# ML estimates for real and hypothetical materials (not simulated directly)

We ran ML-DFT (r2SCAN) on Mn2Ni intermetallic (Pnma) and found that its elastic constant (C66) is 83.1 GPa. When DyGa6AuO12 (dysprosium gallium gold oxide) (P63/mmc) is calculated with ML-hybrid DFT (HSE06) (remark: 4f levels left out), the predicted band gap with spin-orbit coupling is 3.25 eV. We ran ML-r2SCAN shifted to the HSE06 gap on Na3GeSi3O9F (C2/m) and found that its refractive index at long wavelengths is 1.519. When CaKGaF6 (calcium potassium gallium fluoride) (Cm) is calculated with ML-DFT (r2SCAN), the distance to the next valence band is 0.007 eV.